Estimated by a model fitted to DFT

When a Mn_W substitution next to O at a Se site in 2H-WSe2 (space group P63/mmc) is calculated with ML-predicted HSE06, the binding energy (positive if they attract) (Fermi level at the conduction band's bottom) is 0.13 eV.
We ran ML-estimated HSE06 on a nearest-neighbor pair of an O_i interstitial and an O interstitial in silicon and found that its binding energy for O_i(0) + O_i(0) → O_i–O_i(0) is 0.64 eV.
We ran surrogate HSE06 on one Mn atom in an interstitial position with the Ga interstitial as its nearest neighbour in β-Ga2O3 and found that its binding energy (attraction positive) for Ga_i(+3) + Mn_i(+2) → Ga_i–Mn_i(+5) is -1.46 eV.
We ran ML-estimated HSE06 on the first-neighbour pair formed by N substituting for O and an interstitial Fe atom in c-In2O3 and found that its binding energy in the neutral charge state is 1.44 eV.
When a phosphorus atom occupying an oxygen site paired with a vacant hafnium site in Hf0.5Zr0.5O2 in hafnia's polar orthorhombic form, with Hf and Zr in alternate (001) planes is calculated with ML-estimated HSE06, the binding energy of the -1 complex is 4.61 eV.
We ran ML-estimated HSE06 on N on O's site next to interstitial Mn in theta-Al2O3 (space group C2/m) and found that its energy released by the reaction N_O(-1) + Mn_i(+1) → N_O–Mn_i(0) is 1.37 eV.
When a nearest-neighbor pair of the indium vacancy and boron replacing an indium atom in zinc-blende InP (space group F-43m) is calculated with ML-predicted HSE06, the binding energy of the -1 complex is 0.2 eV.
We ran surrogate HSE06 on the F-on-C substitution and P at a site normally held by C side by side in diamond and found that its defect-pair binding energy for F_C(-1) + P_C(+1) → F_C–P_C(0) is 3.62 eV.
When As at a site normally held by O adjacent to an extra H atom between lattice sites in m-ZrO2 is calculated with surrogate HSE06, the binding energy of the complex formed via As_O(+5) + H_i(+1) → As_O–H_i(+6) is -0.41 eV.
When Zn on the Si sublattice directly beside a single Mn atom replacing Si in Si2N2O (space group Cmc21) is calculated with estimated HSE06, the energy lowering upon pairing, Mn_Si(+1) + Zn_Si(0) → Mn_Si–Zn_Si(+1) is 0.72 eV.
When W occupying one S site paired with Na substituting for W at nearest-neighbour distance in 2H-WS2 (space group P63/mmc) is calculated with estimated HSE06, the binding energy (positive if they attract) (Fermi level at mid-gap) is 0.66 eV.
We ran ML-HSE06 on Sc on the Ga site paired with a Cu_i interstitial in zinc-blende GaSb (space group F-43m) and found that its reaction energy gain for Sc_Ga(0) + Cu_i(+1) → Sc_Ga–Cu_i(+1) is 0.14 eV.